Rough figures, taken from calculations and perturbed at random.

Checked the approximate r2SCAN meta-GGA energy of the lowest-lying structure found with net charge 0 and pair distance 5.68 Å, referenced to the closest pair for the As-In pair (AsGe–InGe) in Ge and got 0.4 eV.
Density functional theory with approximate r2SCAN meta-GGA puts the energy of the lowest-lying structure found with net charge +1 and pair distance 3.73 Å, referenced to the closest pair for the N-vacancy pair (NO–VO) in anatase TiO2 (I4_1/amd) (remark: N_O–v_O(+1) is lower with its parts further apart; a level of N_O–v_O may be missing) at about 0.20 eV.
Here the 2D migration barrier in the (0 0 1) plane for diffusion of the Sn_Si-V_Si complex in 4H-SiC (2- charge state, unpaired electrons: 2) is given by approximate r2SCAN meta-GGA as 2.16 eV.
Modelling C_i diffusion in bulk 2H-WSe2 (neutral charge state) with approximate HSE06 hybrid DFT, one finds that the 2D migration barrier in the (0 0 1) plane is about 1.8 eV.
Q: What is the approximate r2SCAN with HSE06 band edges p-type SBH for CuSe2 on H-terminated diamond(110) (remark: this method failed its lab check)? A: 0.42 eV.
With approximate HSE06 hybrid DFT, the metastable trap depth E_c − E_t (-2/-3) for the B-vacancy pair (BBe–VO) in bromellite (BeO) (remark: B_Be–v_O(-3) can rearrange into a lower defect; B_Be–v_O can rearrange into a lower defect) is 1.94 eV.
As for Se for Si in the film (site 4, with 6 Ti and 1 Si as neighbours) at a contact of amorphous Ti0.50Si0.50 on Si, sample 6, the segregation energy relative to the bulk with approximate r2SCAN (VASP, unrelaxed) comes out at -2.92 eV.
Estimated pair binding energy for O_Se⁰ + Re_W⁻¹ -> (O_Se-Re_W)⁻¹ (energy released on pairing) for the O-Re pair (OSe–ReW) in 2H-WSe2 (remark: the donor level of Re_W is probably too deep) (approximate r2SCAN meta-GGA): about -0.43 eV.
Estimated E_mig for 3D diffusion for O migration by the interstitial mechanism in BAs (F-43m, zinc-blende, charge 0) (approximate HSE06 hybrid DFT): 2.01 eV.
If approximate r2SCAN (Ansatz, on VASP's structure, k points: 4) is used for B for Si in plane 4 (site 1, with 4 Si as neighbours) at a contact of amorphous Ti0.50Si0.50 on Si, sample 5, the resulting electron barrier height shift is 0.60 eV.
Approximate r2SCAN meta-GGA activation energy of diffusion for Si migration by the vacancy mechanism in Au (Fm-3m, fcc, on Au's site, paired with a vacancy of Au): 0.8 eV.
For Bi_Ge or Bi_Si at the Si0.5Ge0.5/Si(001) interface (1.69×10¹⁴ cm⁻²) (remark: the alloy is an ordered stand-in), the approximate r2SCAN meta-GGA energy with respect to the main interfacial site when replacing Si in the silicon interior is 0.0 eV.
With exchange and correlation described by approximate r2SCAN meta-GGA, the interfacial segregation energy relative to bulk GaAs for tellurium occupying the arsenic site at the boundary between the Al0.5Ga0.5As layer and the underlying GaAs(001) (0.78×10¹⁴ cm⁻²) is 0.0 eV.
At the approximate HSE06 hybrid DFT level, the metastable trap depth E_c − E_t (+8/+7) for the C-vacancy pair (CO–VO) in baddeleyite-type HfO2 (remark: C_O–v_O(+8) may not be converged) is 3.41 eV.
The approximate r2SCAN+rVV10 with HSE06 band edges value of the VBM of Ba2TiSi2O8 relative to B6As for Ba2TiSi2O8(110)/B6As(01-12) is about -2.96 eV.
The upper bound for the barrier height of long-range 3-D migration that approximate r2SCAN meta-GGA assigns to diffusion of the S_O-V_O complex in monoclinic HfO2 (neutral charge state) is about 2.77 eV.
